| formula | symmetry | case | theory | surface energy [J/m²] |
|---|---|---|---|---|
| RhAgSr2O6 | No. 14 | (100) face | ML-r2SCAN | 0.85 |